Values estimated by a neural network for real and hypothetical materials (not first-principles results)

ML-r2SCAN+rVV10 predicts that Pca2₁ ZrO₂ (110) covered by P6₃mc InN (112̄0) (remark: this method failed a lab check) has a work of interfacial separation of 1.66 J m-2.
ML-r²SCAN gives a (110)-oriented Ir2 Ti5 Zn1 surface (space group P4/mmm) a surface formation energy of 2.05 J m-2.
ML-r²SCAN predicts that a (101̄0)-oriented C1 Pt1 Ti2 surface (space group P6₃/mmc) has an electron work function of 4.24 eV.
ML-r2SCAN+rVV10 predicts that the TaC (100)/Bi₂Se₃ monolayer contact has a rigid work of separation of 0.73 J m-2.
ML-r2SCAN+rVV10 predicts that Fm3̄m PbTe (100) covered by R3̄m RbSmO₂ (101̄4) (remark: this method failed a lab check) has a work of interfacial separation of 0.51 J m-2.
ML-r2SCAN+rVV10 gives a-Si₀.₆₈Sr₀.₃₂O₀.₇N₀.₆₅ (remark: a learned potential made the glass) a formation energy of -2.18 eV/atom.
ML-r2SCAN with HSE06 band edges predicts that a Zr₃Si₂/diamond (001) Schottky junction (remark: this method failed a lab check) has a φBn of 3.95 eV.
ML-r2SCAN+rVV10 predicts that a (131)-oriented Ag1 O8 Te1 Zr2 surface (space group C2/m) has a surface formation energy of 1.08 J m-2.
ML-r²SCAN predicts that Fe₆₁Si₂₀B₁₂Y₇ metallic glass (remark: a learned potential made the glass; the modulus is about 15% above a fully relaxed glass's) has a Young's modulus E of 145 GPa.
ML-r²SCAN predicts that Rh2 Sn1 Ti1 (space group I4/mmm) has a bulk modulus of 203 GPa.
ML-r2SCAN+rVV10 gives a (001)-oriented P3 Rb2 surface (space group Fmmm) a valence band maximum below the vacuum level of 1.60 eV.
ML-HSE06 predicts that La4 O11 Sr4 (space group Pm) has a predicted electronic band gap of 4.69 eV.
ML-r²SCAN predicts that Ba2 O3 Ru1 (space group Immm) has a formation energy from the elements of -2.16 eV/atom.
ML-r2SCAN+D4 gives Hf2 Mn3 Si4 (space group P2₁/c) a bulk modulus of 148 GPa.
ML-r2SCAN+rVV10 gives a neutral vacant Mo site in Mo2 O8 Sn1 (space group C2/m) (Mo-rich) a defect formation enthalpy ΔHf of 11.83 eV.
ML-r²SCAN predicts that Ag2 Fe16 Ga5 Te4 (space group P4/mmm) has a Drude plasma energy ħΩ_p of 3.35 eV.
ML-r²SCAN gives amorphous SiO₂/HfO₂ with a mixed-oxide dipole layer (50% Lu, 50% Zr) (remark: a learned potential made the glass; this method failed a lab check; the HfO2 is largely crystalline) a threshold voltage shift of -0.143 V.
ML-HSE06 on a learned potential's paths predicts that Mn migration by the vacancy mechanism in Hf2Mn3Sn9Ge2S26 (space group P21/m) (charge: 1, path: the easiest) has a migration barrier Em of 1.27 eV.
ML-r²SCAN predicts that H1 La5 N7 Te1 Y3 (space group I4̄m2) has a predicted electronic band gap of 0.72 eV.
ML-r²SCAN gives Na4 O12 P1 V3 (space group P2₁) a predicted electronic band gap of 3.38 eV.
ML-r²SCAN gives the (10-10) surface of Ga9Sb7Se9 (space group R3) (from the bulk band edges) a valence band maximum below the vacuum level of 5.15 eV.
an ML model of a dielectric-dependent hybrid+SOC predicts that a β-AlGaO₃/β-Ga₂O₃ heterostructure grown on β-Al₁.₂₅In₀.₂₅Ga₀.₅O₃(001) (remark: this method failed a lab check) has a CBO (second layer relative to the first layer) of -0.96 eV.
ML-revTPSS gives Ta2 V3 Zr1 (space group Immm) a formation energy from the elements of 0.07 eV/atom.
ML-r²SCAN predicts that a-Se₅₁Si₄₀Sn₉ (remark: a learned potential made the glass) has an ε(0) of 10.4.
ML-r²SCAN predicts that Mn8NbVRu2 (space group P4/mmm) has a bulk modulus of 115 GPa.
ML-r2SCAN+rVV10 predicts that a-La₂O₃-TiO₂-Al₂O₃-SiO₂ (15.4 mol% TiO₂, 13.7 mol% SiO₂ and 7.7 mol% Al₂O₃, balance La₂O₃) (remark: a learned potential made the glass) has a formation energy of -3.62 eV/atom.
ML-HSE06+SOC gives AlSb/CdSe on GaSb(001) (remark: this method failed a lab check) a CBO (second layer relative to the first layer) of -1.28 eV.
ML-r²SCAN predicts that K1 Li6 Sb1 Se6 (space group R3̄m) has a formation energy from the elements of -1.10 eV/atom.
ML-r²SCAN predicts that H8 La2 Mg1 (space group Immm) has an effective mass of electrons of 0.87 m_e.
ML-r²SCAN gives a (100)-oriented Be2 Fe3 Os1 Zr3 surface (space group P4₃22) a surface formation energy of 2.32 J m-2.
ML-HSE06 gives Cr1 O6 Po1 Yb1 (space group P3̄1c) a predicted electronic band gap of 2.00 eV.
ML-r2SCAN and HSE06 gives SrAs (space group C2/m) a static dielectric constant of 13.7.